Surrogate-model predictions

Compound & Theory & Remark & Work of separation [J/m²] \\
\hline
Pnma Ni2Ge(001) on F-43m GaN(110) & ML-r²SCAN+rVV10 & this method failed a lab check: work of separation & 2.31 \\
P-6m2 NbN(10-10) on I4/mmm SrGa4(112) & ML-r²SCAN+rVV10 & - & 1.45 \\